# Surrogate-model predictions for real and hypothetical materials (not calculations)

Ti2KF7(114) slab in I4/mmm by ML-r²SCAN → ionization energy 4.07 eV
film of Y5Si3 on GaN(10-10) by ML-r²SCAN → specific interfacial energy 0.00 J/m^2
film of PdH on Si(111) by ML-r²SCAN → specific interfacial energy -1.09 J/m^2
Y2GdCa3Br3O6 in Cm by ML-r2SCAN+rVV10 → bulk modulus 60 GPa
Ge28Sb13Te50S9 glass by ML-r2SCAN+rVV10 (remark: a learned potential made the glass) → Young's modulus E 23.1 GPa
ordered Ba0.75Ca0.25S in P4/mmm, at 300 kelvin by ML-r2SCAN+rVV10 → lattice thermal conductivity without isotope scattering 3.5 W/m-K
lanthanum indate(010) slab in Pna2_1, from the bulk band edges by ML-r²SCAN → ionization energy 6.19 eV
Ho2SiBi4Cl2O10 in C2/c by ML-r²SCAN → hole eff. mass 2.62 m_e
Sn7TaAs15Se(100) slab in P1 by ML-r2SCAN+rVV10 → surface formation energy 0.34 J/m^2
ordered Ba0.5Sr0.25Ca0.25Te in R-3m by ML-HSEsol → clamped-ion dielectric permittivity ε(∞) 5.45
CuPd(110) on In2O3(0001) (corundum structure) by ML-r2SCAN+rVV10 (remark: this method failed a lab check) → separation work 1.48 J/m^2
Al2MgSiN4(10-1) slab in P2_1 by ML-r²SCAN → ionization energy 5.04 eV
SrLi2S2(100) slab in Pnma by ML-r²SCAN → ionization energy 4.66 eV
CsBaAsO4 in P21/m, (001) surface by ML-r²SCAN → surface formation energy 0.23 J/m^2
amorphous SiO2/HfO2 with a mixed-oxide dipole layer (50% Lu, 50% Tm) by ML-r²SCAN (remark: a learned potential made the glass; this method failed a lab check; the HfO2 is largely crystalline) → threshold-voltage change (ΔV_TH) -0.239 V
Ir2V4Al2ScF27 in P321 by ML-r²SCAN → shear modulus μ 31.1 GPa